Estimates for ideal, clean interfaces

compound & functional & work of separation W$_{sep}$ [J/m²] \\
\hline
Fm-3m LaMg3(110) on P63/mmc Ho(10-10) & ML-r2SCAN+rVV10 & 2.05 \\